A fitted model's guesses for known or invented materials (not simulated directly)

ML-r²SCAN+rVV10 run on Al3Zr3TiSe8 (R-3m, no. 166) finished: predicted band gap = 0.0 eV
ML-r²SCAN+rVV10 run on KPb4(AsO4)3 (P63, no. 173) finished: predicted band gap = 3.9 eV
ML-r2SCAN run on Hf4C2BiSe (P-6m2, no. 187) finished: predicted band gap = 0.0 eV
ML-r²SCAN+rVV10 run on Tl2SbIr2Se6 (C2/m, no. 12) finished: predicted band gap = 0.0 eV